These calculated values have been blurred a little, so none is exact.

The predicted ΦBn for hexagonal Tb(101̄1) deposited on orthorhombic MgB₄(100) (remark: this method failed a lab check: a barrier's change between two metals on one substrate; 4f levels left out), using approximate r2SCAN+rVV10 with HSE06 band edges, is 0.72 eV.
The approximate r2SCAN with HSE06 band edges ΦBn for NiSi on Si(111), with segregated Al (remark: this method failed its lab check) is about 1.15 eV.
With the approximate r2SCAN with HSE06 band edges functional, the ΦBn for a TaRh₃/InGaAs₂(110) Schottky contact (remark: this method failed its lab check) works out to about -0.07 eV.
For orthorhombic CaAg(010) deposited on hexagonal BeO(0001)A (remark: this method failed a lab check: a barrier's change between two metals on one substrate), the ΦBn at the approximate r2SCAN+rVV10 with HSE06 band edges level of theory is 3.97 eV.
What does approximate r2SCAN with HSE06 band edges give for the ΦBn of a WIr₃/3C-SiC(110) Schottky contact (remark: this method failed its lab check)? 0.9 eV.
Q: What is the approximate r2SCAN+rVV10 with HSE06 band edges ΦBn for 1L SnS/Rh(110) (remark: the sheet didn't stay whole; this method failed a lab check: a barrier's change between two contacts, against spectra)? A: 0.79 eV.
Next is P6/mmm LaGa2(10-12) on P21/c NdSe2(100) (remark: this method failed a lab check: a barrier's change between two metals on one substrate; 4f levels left out), where approximate r2SCAN+rVV10 with HSE06 band edges puts the ΦBn at -0.13 eV.
Density functional theory with approximate r2SCAN+rVV10 with HSE06 band edges puts the ΦBn for ScPO₄(100) with a Mo(110) overlayer at about 2.2 eV.
In the case of Sc₂O₃(110) with an Ag(111) overlayer, the ΦBn from approximate r2SCAN+rVV10 with HSE06 band edges is about 3.05 eV.
Applied to tetragonal TiH₂(101) deposited on orthorhombic antiperovskite Ba₃GeO(010) (remark: this method failed a lab check: a barrier's change between two metals on one substrate), approximate r2SCAN+rVV10 with HSE06 band edges gives the ΦBn as 0.62 eV.
Entry for Ta2Ni on AlGaN2(0001) (remark: this method failed its lab check): approximate r2SCAN with HSE06 band edges ΦBn = about 1.16 eV.
The approximate r2SCAN+rVV10 with HSE06 band edges ΦBn for cubic TaC(100) deposited on trigonal HfS₂(0001) (remark: this method failed a lab check: a barrier's change between two metals on one substrate) is 0.23 eV.
Q: What is the approximate r2SCAN with HSE06 band edges ΦBn for V3B2 on AlGaN2(0001) (remark: this method failed its lab check)? A: about 1.23 eV.
For ZrSiO₄(100) with a Cd(0001) overlayer, the ΦBn at the approximate r2SCAN+rVV10 with HSE06 band edges level of theory is 0.97 eV.
